Surrogate-model predictions

ZnO, +3 state of the interstitial N atom, wurtzite by ML-predicted r2SCAN => migration enthalpy 1.19 eV